Estimates, from a fitted model

ML-estimated melting temperature T_m [K]
Ni2Ir3O8 = 1500
LiTcO4 = 720
NaZnGa3Sb4 = 830
CO4 = 210
SbSe3 = 670
Rb2MgTi5O12 = 1600
CoPbS2 = 1200
I2O7 = 460
Sr8.007Ge0.8172Si1.2258Bi7.949Se24 = 1200
Sm2GeO5 = 2100
GdLu2 = 1700
YAgO2 = 2000
GdO = 2800
FeAgF3 = 1100
KBa3Li2Cd6As7 = 1300
LaCu = 970
K2Na3RhCl8 = 700
CaCsI3 = 930
Eu2Ca(LuO3)2 = 2200
Rb3CeBr6 = 940
TaBr3 = 890
B24S5V3 = 2300
PrMn2Sn2 = 1400
ZnGa2SnS6 = 1200